Crystal  Method  Remark  Result
amorphous Sc52Si39Al9 oxide  ML-r2SCAN meta-GGA  a learned potential made the glass  estimated gap with tail states 4.3 eV
melt-quenched amorphous Si0.57Ta0.43O1.154N0.707  ML-HSE06 hybrid DFT  a learned potential made the glass  estimated gap with tail states 3.2 eV
amorphous Sb92Ti8 oxynitride with 23% N  ML-HSE06 hybrid DFT  a learned potential made the glass  estimated gap with tail states 2.7 eV
melt-quenched amorphous (SiO2)0.405(MgO)0.405(Al2O3)0.19  ML-HSE06 hybrid DFT  a learned potential made the glass  estimated gap with tail states 5.3 eV
melt-quenched amorphous Si0.52Y0.35Ti0.13O1.217N0.406  ML-HSE06 hybrid DFT  a learned potential made the glass  estimated gap with tail states 3.6 eV
melt-quenched amorphous Ge18Si16Te51Se15  ML-r²SCAN+D3  a learned potential made the glass  estimated gap without tail states 1.2 eV
melt-quenched amorphous Ge28S72  ML-r²SCAN+D3  a learned potential made the glass  estimated gap without tail states 2.4 eV
melt-quenched amorphous (Sc2O3)0.408(SiO2)0.394(TiO2)0.197  ML-r2SCAN meta-GGA  a learned potential made the glass  estimated gap with tail states 3.4 eV
melt-quenched amorphous Si0.52Ta0.48O2.076N0.109  ML-r2SCAN meta-GGA  a learned potential made the glass  estimated gap with tail states 3.4 eV
melt-quenched amorphous Si12Sb32Te28Se28  ML-HSE06 hybrid DFT  a learned potential made the glass  estimated gap without tail states 1.7 eV
amorphous La65Ti19As16 oxide  ML-r2SCAN meta-GGA  a learned potential made the glass  estimated gap with tail states 3.7 eV
melt-quenched amorphous Al20Ge13Sb5Te62  ML-r²SCAN+D3  a learned potential made the glass  estimated gap without tail states 1.2 eV
melt-quenched amorphous Ge25Si10Te20Se45  ML-HSE06 hybrid DFT  a learned potential made the glass  estimated gap without tail states 1.9 eV
melt-quenched amorphous Ge10As18Sb6S66  ML-r²SCAN+D3  a learned potential made the glass  estimated gap without tail states 2.2 eV
melt-quenched amorphous Y0.63Si0.37O1.007N0.452  ML-r2SCAN meta-GGA  a learned potential made the glass  estimated gap with tail states 3.3 eV
melt-quenched amorphous (Y2O3)0.342(La2O3)0.282(SiO2)0.291(Ta2O5)0.085  ML-HSE06 hybrid DFT  a learned potential made the glass  estimated gap with tail states 5.2 eV
melt-quenched amorphous (SiO2)0.843(Al2O3)0.124(MgO)0.034  ML-r2SCAN meta-GGA  a learned potential made the glass  estimated gap with tail states 4.9 eV
amorphous Si57Sr43 oxynitride with 34% N  ML-HSE06 hybrid DFT  a learned potential made the glass  estimated gap with tail states 3.9 eV
melt-quenched amorphous (SiO2)0.876(La2O3)0.124  ML-HSE06 hybrid DFT  a learned potential made the glass  estimated gap with tail states 5.8 eV
melt-quenched amorphous As28Se72  ML-HSE06 hybrid DFT  a learned potential made the glass  estimated gap without tail states 2.2 eV
amorphous Si55Ag30La15 oxynitride with 12% N  ML-r2SCAN meta-GGA  a learned potential made the glass  estimated gap with tail states 2.9 eV
amorphous Si63Ti19La18 oxide  ML-r2SCAN meta-GGA  a learned potential made the glass  estimated gap with tail states 3.4 eV
amorphous Sb30As6Te52S12  ML-HSE06 hybrid DFT  a learned potential made the glass  estimated gap without tail states 1.3 eV
melt-quenched amorphous Ga0.92Ti0.08O0.835N0.47  ML-HSE06 hybrid DFT  a learned potential made the glass  estimated gap with tail states 3.1 eV